Neither calculated nor measured, every value below is a machine-learned model's estimate of what the named method would find. Some random noise has been added.

ML-predicted r2SCAN+rVV10 puts the relaxed work of separation (impurity left on the energetically preferred surface) for the Ta(110)-on-Ta2O5(100) interface carrying Cl at a dose of 1.0e15 cm^-2 (remark: this method failed a lab check: a work of adhesion's change between two substrates) at 0.7 J/m².
Property: binding energy (positive means attraction) for neutral pair from neutral constituents; system: the complex formed by substitutional sodium on the boron site and zinc in an interstitial position (Na(B)–Znᵢ) in zinc-blende AsB; ML-predicted HSE06 hybrid DFT value: about 4.7 eV.
Note on a Se_{Si}-Hf_{Si} pair in zinc-blende Si0.5Ge0.5 (alloy in an ordered configuration): pair binding energy (positive if bound) for neutral defects with ML-predicted HSE06 hybrid DFT is 0.3 eV.
For interstitial N sitting between the Ni2Si (Co2Si type) film and the SiGe(001) surface (remark: an idealized interface), we find the ML-predicted r2SCAN meta-GGA segregation energy per dopant atom to be -2.1 eV.
